Machine-learning estimates, not calculations

At the surrogate r²SCAN+rVV10 level, CuMnAs(100) covered by Ta5Ge3(110) shows a W_sep of 3.08 J/m^2.

At the surrogate r²SCAN+rVV10 level, WN(0001) covered by ZrTe3(001) shows a W_sep of 1.86 J/m^2.